Estimates, from a fitted model

Table. ML-estimated Debye temperature [K].
Cu0.04Pd0.5Ir0.5Sb2 | 262
Yb3Sc5O12 | 527
Ti0.96Ru1.04 | 483
CsMg4As5Se12 | 197
BaAu6SO13 | 203
Fm-3m Pb0.1Sn0.88O0.12Te0.9 | 191
Na2CaSi3O8 | 521
ScCoSn | 356
Mn2Fe0.8Co1.2P2 | 493
Cd2Cu2O7 | 357
AuB3Ni | 428
YK3S2.92Se0.08 | 255
Ce2P3Zn | 311
HoB5Ag | 550
InSnRu2 | 335
CoPt2 | 298